# Predictions of a model fitted to DFT for real and hypothetical materials

| Formula | Space group | System | Method | Remark | Result |
|---|---|---|---|---|---|
| amorphous C$_{50}$W$_{32}$H$_{18}$ (ρ = 2.434 g/cm³) | - | - | ML-r2SCAN+rVV10 | a learned potential made the glass | ΔE$_{form}$ 0.38 eV/atom |
| W$_{2}$SnZrN$_{6}$ | C2/c, No. 15 | neutral vacancy on the nitrogen sublattice ($\mathrm{V_{N}}$), N-rich growth conditions | ML-r2SCAN+rVV10 | - | defect formation enthalpy ΔH$_{f}$ 2.36 eV |
| Bi2Mg8O11 | P-1 | (-122) surface, from the bulk band edges | ML-r2SCAN+U | - | E$_{vac}$ − E$_{VBM}$ 4.45 eV |
| Co$_{2}$Si(001) [Pnma] deposited on FeNi$_{3}$(100) [Pm-3m] | - | - | ML-r2SCAN+rVV10 | this method failed a lab check | ideal work of separation 4.57 J/m² |